# Neural-network predictions

Q: What does ML-DFT (r2SCAN) give for tetragonal ScAgCaF6 (No. 102)?
A: The electron band mass is 0.69 mₑ.

Task: estimate the ML-DFT (r2SCAN) result for orthorhombic Ta4Hf3Ba8O24 (No. 65).
Answer: hole mass 3.00 mₑ